According to ML-DFT (r2SCAN), triclinic NaSi₃LaO₈ in P-1, No. 2 has a static dielectric constant of 8.4.